Formula  Symmetry  Case  Functional  Remark  Result
intermetallic Tm3Rh2Ga2  #57  -  ML-r2SCAN meta-GGA  -  bulk modulus 102 GPa
intermetallic PtAl  #194  (21-30) face  ML-r2SCAN meta-GGA  -  work function 4.58 eV
Ag8Al7HfTe16 (silver aluminum hafnium telluride)  #82  -  ML-r2SCAN meta-GGA  without LO-TO splitting  highest optical phonon frequency at Γ 326 cm^-1
intermetallic YPd5Ag4  #65  neutral Y vacancy defect (VY), Y-rich  ML-r2SCAN meta-GGA  -  ΔE_f 4.87 eV
Y3AlS (yttrium aluminum sulfide)  #62  (011) face  ML-r2SCAN meta-GGA  -  work function 3.01 eV
MoS2(0001) [R3m]/LaMg(110) [Pm-3m] stack  -  -  ML-r2SCAN+rVV10  this method failed a lab check  work per unit area to separate the interface into two free surfaces 1.28 J m-2
melt-quenched amorphous Ti15Ge14Y5.1O65.8  -  -  ML-r2SCAN meta-GGA  a learned potential made the glass  formation energy -2.71 eV/atom
intermetallic Ta3Al5  #12  -  ML-r2SCAN meta-GGA  -  E_f -0.27 eV/atom
BaPd(010) [Cmcm]/InGaZnO4(11-20) [R3m] stack  -  -  ML-r2SCAN+rVV10  this method failed a lab check  work per unit area to separate the interface into two free surfaces 1.57 J m-2
intermetallic SrLaTl2  #123  neutral La vacancy defect (VLa), La-rich  ML-r2SCAN meta-GGA  -  ΔE_f 1.86 eV
Na3P(0001) [P6_3/mmc]/RbN3(001) [I4/mcm] stack  -  -  ML-r2SCAN+rVV10  this method failed a lab check  work per unit area to separate the interface into two free surfaces 0.37 J m-2
Cd3HgS4 (cadmium mercury sulfide)  #215  B interstitial (B_i)  an ML model of the study of a defect (r2SCAN, against HSE06's band edges, with one trapped carrier's self-interaction removed)  further charges may be stable  defect formation energy at mid-gap under the most favorable growth conditions 1.48 eV